- tetragonal Hf4IrSi in No. 124: ML-r2SCAN R at the reflectance dip 43 %
- triclinic Cu2Ti3O8 in No. 2: ML-HSE06 μ_0M_s 0.00 T
- triclinic C12H21ClO4 in No. 1: ML-r2SCAN+rVV10 shifted to the HSE06 gap Abbe no. 70
- Ba8ZnIn2 in C2/m: ML-r2SCAN volume per atom 46 Å³ per atom